Surrogate-model predictions

We ran ML-estimated HSE06 on a complex of an extra, interstitial H atom and a Li_i interstitial in polar orthorhombic HfO2 (remark: shallow levels aren't counted) and found that its ε(0/-2) referenced to the valence band edge is 5.56 eV.

When the La_Al-Zn_Al pair in w-AlN is calculated with ML-predicted HSE06, the pair binding energy at total charge 0 is 0.5 eV.

We ran ML-estimated HSE06 on one Cl atom in an interstitial position in the first coordination shell of one Mg atom in place of a host Zn atom in wurtzite ZnO and found that its charge-neutral pair binding energy is 0.13 eV.

When vanadium in an interstitial position adjacent to vanadium in an interstitial position in diamond cubic silicon is calculated with surrogate hybrid DFT (HSE06), the Eb for (vanadium_i-vanadium_i)^{+1} from vanadium_i^{0} + vanadium_i^{+1} (positive = bound) is 1.26 eV.

We ran ML-predicted HSE06 on In on Zr's site next to Mg on Hf's site in HfZrO4 (space group Pc) (an ordered alloy) (remark: shallow levels aren't counted) and found that its location of ε(0/-1) above the valence band edge is 1.01 eV.

We ran ML-estimated HSE06 on As on the O sublattice directly beside Sn occupying one Ga site in monoclinic Ga2O3 and found that its defect-pair binding energy for As_O(-1) + Sn_Ga(+1) → As_O–Sn_Ga(0) is 0.6 eV.

When a K_Ga substitution paired with Te in place of one As atom in zinc-blende GaAs (space group F-43m) is calculated with ML-HSE06, the binding energy (positive if they attract) (K_Ga(-1) + Te_As(+1) → K_Ga–Te_As(0)) is 0.6 eV.

We ran estimated HSE06 on Ga at a site normally held by Si directly beside the Nb-on-Si substitution in α-quartz SiO2 (remark: shallow levels aren't counted) and found that its 0/-1 level, VBM-referenced is 5.66 eV.